## B$_{8}$H$_{24}$AsInAl$_{2}$ (space group #2)
ML-r2SCAN+rVV10 results
electron effective mass: 1.9 m_0

## Rb$_{2}$Be$_{2}$S$_{3}$ (space group #15)
ML-r2SCAN+rVV10 results
electron effective mass: 0.7 m_0

## RbMgVF6 (space group Cmmm)
ML-r2SCAN+U+rVV10 results
electron effective mass: 37 m_0

## C$_{7}$H$_{3}$O$_{2}$N$_{2}$Cl (space group #2)
ML-r2SCAN+rVV10 results
electron effective mass: 6 m_0

## CsRb2MgCl5 (space group Immm)
ML-r2SCAN+rVV10 results
electron effective mass: 0.4 m_0

## Tl$_{2}$SBr$_{4}$F$_{2}$ (space group #139)
ML-r2SCAN+rVV10 results
electron effective mass: 0.5 m_0

## Na$_{2}$LiNbS$_{4}$ (space group #2)
ML-r2SCAN+rVV10 results
electron effective mass: 2.0 m_0

## Cs2RbTl3Br6 (space group C2/m)
ML-r2SCAN+rVV10 results
electron effective mass: 0.5 m_0

## WAlF$_{6}$ (space group #148)
ML-r2SCAN+U results
electron effective mass: 4 m_0

## ordered In$_{1.5}$Ga$_{0.5}$WN$_{4}$ (space group #51)
ML-DFT (r2SCAN) results
electron effective mass: 0.5 m_0

## Na4GaB3O8 (space group R-3m)
ML-DFT (r2SCAN) results
electron effective mass: 0.5 m_0

## BaWO$_{4}$ (space group #88)
ML-DFT (r2SCAN) results
electron effective mass: 2.6 m_0